These calculated values have been blurred a little, so none is exact.

Approximate r2SCAN+rVV10 puts the work of adhesion W$_{adh}$ for rigid separation for the single-layer WSSe (Se side down)/Ag(110) interface at 1.4 J m-2.
Here the work of adhesion W$_{ad}$ for rigid separation for the Al$_{2}$O$_{3}$–Sr$_{3}$Al interface (remark: a learned potential made the glass) is given by approximate r²SCAN as about 2.7 J m-2.
In the case of the Y$_{Hf}$–Sc$_{Hf}$ pair in ferroelectric orthorhombic hafnium oxide (remark: the host may rearrange around Sc_Hf–Y_Hf(0)), the transition level ε(0/-2) measured down from the CBM from approximate HSE06 is 5.0 eV.
According to approximate HSE06, the change in the band discontinuities ΔE$_{v}$ and ΔE$_{c}$ (In$_{0.25}$Ga$_{0.75}$N minus GaN) for Ga- or In-site Cd at the In$_{0.25}$Ga$_{0.75}$N-on-GaN(0001) interface (at a coverage of 2.85 × 10¹⁴ atoms cm⁻²) (remark: a nearly equal site gives another shift) equals about 0.32 eV.
Question: For the Vac$_{Ga}$–Cd$_{Ga}$ pair in gallium phosphide (GaP) (remark: Cd_Ga–v_Ga(0) can rearrange into a lower defect; the host may rearrange around Cd_Ga–v_Ga(0); Cd_Ga–v_Ga can rearrange into a lower defect; v_Ga can rearrange into a lower defect), what is the binding energy (isolated defects minus complex) for neutral defects in approximate HSE06? Answer: 1.79 eV.
The table lists the approximate r2SCAN+rVV10 with HSE06 band edges conduction band offset E$_{c}$(Mo$_{0.25}$W$_{0.75}$S$_{2}$) − E$_{c}$(HfSe$_{2}$) for the 2D heterostructure W$_{0.75}$Mo$_{0.25}$S$_{2}$/HfSe$_{2}$ as about 1.27 eV.
The approximate r²SCAN value of the binding energy (isolated defects minus complex) for Si$_{Sb}^{-1}$ + Te$_{Sb}^{+1}$ -> (Si$_{Sb}$-Te$_{Sb}$)$^{0}$ for the Te$_{Sb}$–Si$_{Sb}$ pair in gallium antimonide (GaSb) is about 0.36 eV.
Approximate r²SCAN predicts the upper bound to the energy barrier for migration in three dimensions for migration of the Sn$_{Al}$–Vac$_{Al}$ pair in aluminum nitride (AlN) (doubly negative) to be 2.72 eV.
Using approximate r²SCAN, we find that the binding energy (isolated defects minus complex) for Be$_{Si}^{-1}$ + O$_{i}^{0}$ -> (Be$_{Si}$-O$_{i}$)$^{-1}$ for the O$_{i}$–Be$_{Si}$ pair in 4H-silicon carbide (remark: Be_Si–O_i can rearrange into a lower defect) is about 1.6 eV.
We consider the Ge/Si(111) heterojunction with Be on an interfacial Ge or Si site (at a coverage of 1.95 × 10¹⁴ atoms cm⁻²), for which the approximate HSE06 site energy w.r.t. the main interface site (substitutional, bulk-like Ge) is -0.24 eV.
For hexagonal WSe$_{2}$(0001) on a cubic CuI(110) substrate, the valence band offset E$_{v}$(WSe$_{2}$) − E$_{v}$(CuI) at the approximate r2SCAN+rVV10 with HSE06 band edges level of theory is about 0.65 eV.
The segregation energy per point defect obtained with approximate r²SCAN for a Σ = 7 (111) twist boundary in copper containing a monovacancy at its most spacious site is -0.63 eV.
When migration of the Ni$_{Ag}$–Vac$_{Ag}$ pair in silver (Ag) is treated with approximate r²SCAN, the vacancy formation energy E$_{f}$ is about 0.76 eV.
Question: For the As$_{Si}$–As$_{Si}$ pair in 4H-silicon carbide (remark: a level of As_Si–As_Si(0) may be missing), what is the transition level ε(+2/0) measured from the VBM in approximate HSE06? Answer: about 3.30 eV.
Estimated transition level ε(0/-1) measured from the VBM for Zr on Al's site next to Zr on Al's site in α-Al2O3 (R-3c) (approximate HSE06): about 6.61 eV.
